Rough figures, taken from calculations and perturbed at random

monoclinic HfO2 in P21/c, Sc on Hf's site next to W on Hf's site by approximate hybrid DFT (HSE06) => pairing energy (Sc_Hf^- + W_Hf^+ → (Sc_Hf–W_Hf)^0, energy released on pairing) 0.16 eV
3C-SiC, pair made of a Si vacancy defect and B substituting for Si by approximate hybrid DFT (HSE06) (remark: B_Si–v_Si can rearrange into a lower defect; v_Si can rearrange into a lower defect) => pairing energy (B_Si^- + Vac_Si^0 → (B_Si–Vac_Si)^-, energy released on pairing) 0.4 eV
wurtzite GaN, pair made of a Ga vacancy defect and C substituting for N by approximate hybrid DFT (HSE06) (remark: C_N–v_Ga(+4) can rearrange into a lower defect; C_N–v_Ga can rearrange into a lower defect; the host may rearrange around C_N(+3)) => pairing energy (p-type limit, E_F = E_v, energy released on pairing) 6.05 eV
monoclinic ZrO2 in #14, pair made of a Zr vacancy defect and Nb substituting for Zr by approximate hybrid DFT (HSE06) (remark: the host may rearrange around Nb_Zr–v_Zr(0)) => charge-state transition level (0/3-) referenced to the VBM 1.84 eV
α-Al2O3, pair made of an interstitial Cu atom and C substituting for O by approximate hybrid DFT (HSE06) (remark: C_O–Cu_i(+8) may not be converged; C_O–Cu_i(+7) may not be converged; the host may rearrange around C_O–Cu_i(+7); a level of C_O–Cu_i may be missing) => charge-state transition level (8+/7+) referenced to the VBM 0.38 eV
HfZrO4 in Pc, Sc on Hf's site next to Sr on Hf's site, an ordered alloy by approximate hybrid DFT (HSE06) => pairing energy (neutral pair from neutral constituents, energy released on pairing) 0.85 eV
alpha-quartz SiO2 in P3221, Al on Si's site next to Al on Si's site by approximate hybrid DFT (HSE06) => charge-state transition level (0/-) referenced to the VBM 1.02 eV
wurtzite AlN in #186, Li substituting for Al by approximate hybrid DFT (HSE06) => charge-state transition level (+/0) referenced to the VBM 0.51 eV